# Values estimated by a neural network for real and hypothetical materials (not first-principles results)

Na2AgAlP2 (Ibam, orthorhombic) / ML-r2SCAN+rVV10 / hole mass: 0.55 m_e